1. FrHg3F9 (#191): ML-r²SCAN plasma frequency 2.90 eV
2. AgInSe2 (#122), Mn_In, in the growth that favours it most: ML-r2SCAN+rVV10 with HSE06 band edges (remark: further charges may be stable) ΔH_f (E_F = E_VBM + E_g/2) 0.41 eV
3. Ca6Se5S (C2/m): ML-HSE electronic dielectric constant 4.90
4. (110) In2SiS surface (#122), from the bulk band edges: ML-r2SCAN+rVV10 ionisation energy 5.28 eV
5. LiAgGa2Te4 (#82): ML-r²SCAN average electron effective mass 0.199 m_e
6. melt-quenched amorphous HfO2–Al2O3–Ta2O5 (59.2 mol% HfO2, 21.8 mol% Al2O3, 19 mol% Ta2O5): ML-r2SCAN+rVV10 (remark: a learned potential made the glass) ΔE_f -3.38 eV atom⁻¹
7. Y2Cr7CuSi7C (#8): ML-r²SCAN bulk modulus 124 GPa
8. TlTiWO5F (Ima2): ML-r2SCAN+D4 E_form -2.58 eV atom⁻¹
9. MnSbO3 (#12): ML-r2SCAN+U average electron effective mass 0.71 m_e
10. melt-quenched amorphous Si0.75Ta0.17Sc0.08O1.51N0.35: ML-HSE (remark: a learned potential made the glass) predicted band gap E_g including band-tail states 3.91 eV
11. AlAs/AlxGa1−xAs (x = 0.375) interface, pseudomorphic on AlP0.9375Sb0.0625(001): ML-HSE06+SOC (remark: this method failed a lab check) valence band discontinuity ΔE_v (positive if higher in AlAs) -0.39 eV
12. BaN4 (#2): ML-r²SCAN E_form -0.33 eV atom⁻¹
13. Te3SeO8(001) covered by tetragonal ZrO2(101): ML-r2SCAN+rVV10 with HSE06 band edges valence band discontinuity ΔE_v (positive if higher in ZrO2) -0.63 eV
14. OsO2(Ti3H12Y2)(SO4)2·H2O (#13): ML-r2SCAN+rVV10 E_form -1.76 eV atom⁻¹
15. P63/mmc MoSe2(0001) on Immm RbO(011): ML-r2SCAN+rVV10 with HSE06 band edges valence band discontinuity ΔE_v (positive if higher in MoSe2) -0.24 eV
16. Pm-3m HoHg(110) on Cmc21 Rb2Se3(110): ML-r2SCAN+rVV10 with HSE06 band edges (remark: this method failed a lab check; 4f levels left out) n-type Schottky barrier height 0.62 eV